Neural-network predictions for real and hypothetical materials

an ML model of a dielectric-dependent hybrid + SOC run on β-Al0.5In0.25Ga1.25O3/β-Ga0.75Al1.25O3, strained to β-Al0.5Ga1.5O3 (010) (remark: this method failed a lab check) finished: barrier height for electrons going from β-Al0.5In0.25Ga1.25O3 to β-Al1.25Ga0.75O3 = 1.13 eV
ML-hybrid DFT (HSE06) run on AgGdBaS3 (Cmcm), Gd_Ba (remark: further charges may be stable) finished: (0/-) CTL above the VBM = 2.45 eV
ML-DFT (r2SCAN) run on Pt6BaSi4 (Cm) finished: incompressibility = 149 GPa
ML-r2SCAN+rVV10 run on Te10Pb6S5 (P1) (remark: without LO-TO splitting) finished: highest Γ-point phonon frequency = 325 1/cm
ML-r2SCAN+rVV10 run on CdSb4Se7 (I-42m), neutral V_Se, selenium chemical potential at its upper limit finished: ΔE_f = 1.44 eV
ML-hybrid DFT (HSE06) run on AlSc4LiS8 (F-43m) finished: ε_inf = 5.57
ML-r2SCAN with HSE06 band edges run on IrSbSe (P2_13), O_Se, Δμ at the growth limit of lowest defect ΔH_f (remark: further charges may be stable) finished: E_form (E_F at midgap) = 1.55 eV
ML-DFT (r2SCAN) run on a-Fe0.5Co0.21P0.29 (remark: a learned potential made the glass) finished: E_form = -0.20 eV atom⁻¹
ML-r2SCAN+rVV10 run on Sn (100) on top of BaSO4 (001) (remark: this method failed a lab check) finished: work of separation W_sep = 0.31 J m⁻²
ML-r2SCAN+rVV10 run on α-In2Se3 monolayer (octahedral In down) supported on WSi2 (110) finished: ideal work of separation (unrelaxed) = 1.44 J m⁻²
ML-r2SCAN+rVV10 run on GaBa4LiSb4 (Pban) finished: electron effective mass m* = 0.55 m_e
ML-hybrid DFT (HSE06) run on V8ZnCa7O16 (P-1) finished: predicted VBM–CBM gap = 2.74 eV